The ML-estimated lattice constant c of Sr3NbC3H (space group P63/m) is 4.199 Angstrom (room temperature). R3̄c Ca₃GdO₆Rh features an ML-estimated c lattice parameter of 11.40 ångströms.